These calculated values have been blurred a little, so none is exact.

Q: What is the approximate HSE06 complex binding energy for (Al_Zn–V_Zn)²⁺ formed from Al_Zn⁺ + V_Zn⁺ (> 0 is attractive) for Al_Zn-V_Zn in IGZO (P2/m, #10, atomically ordered alloy) (remark: the host may rearrange around Al_Zn–v_Zn(+2); a lower state of Al_Zn–v_Zn(+2) may be missing; the host may rearrange around v_Zn(+1); a lower state of v_Zn(+1) may be missing)? A: 0.36 eV.
Evaluating the (−/3−) CTL above the VBM for Sc_Hf-Sr_Hf in ordered Hf0.5Zr0.5O2 (Pc, #7, atomically ordered alloy) with approximate HSE06 gives 1.23 eV.
The approximate r2SCAN data give the diffusion activation energy Q for migration of the W_Pt–V_Pt pair in fcc platinum (Fm-3m, #225) as 3.44 eV.
For the migration energy in the (0 0 1) plane for migration of the Se_Si–V_Si pair in 4H-silicon carbide (P63mc, #186, singly positive, unpaired electrons: 1), the approximate r2SCAN value is 5.7 eV.
Going by approximate r2SCAN, the (2+/+) CTL above the VBM for a vacancy of Al next to a vacancy of As in zinc-blende AlAs (F-43m) should be about 0.27 eV.
In this work, the p-SBH for a Nb2Se/O-terminated diamond(111) stack (remark: this method failed its lab check) at the approximate r²SCAN with HSE06 band edges level is about 2.64 eV.
Note on Se_Si-N_i in diamond cubic silicon: complex binding energy for neutral pair from neutral constituents (> 0 is attractive) with approximate HSE06 is 1.42 eV.
Checked the approximate r2SCAN bulk-to-interface segregation energy ΔE_seg (Si0.5Ge0.5 bulk reference) for a substitutional Sn impurity (Ge or Si site) at the Si0.5Ge0.5-on-Si(001) interface (0.84×10¹⁴ cm⁻²) (remark: the alloy is an ordered stand-in) and got -0.03 eV.
